Neural-network predictions for materials that may not exist:

Crystal & Symmetry & Functional & Smallest principal plasma frequency [eV] \\
\hline
Pt7GaGe2 & I4/mmm & ML-DFT-r2SCAN & 3.85 \\
YAl2Ag2 & Cmcm & ML-DFT-r2SCAN & 3.98 \\
Ba2RhPdSr6 & R-3m & ML-DFT-r2SCAN & 1.98 \\
Cr5FeIr6 & Immm & ML-DFT-r2SCAN & 3.12 \\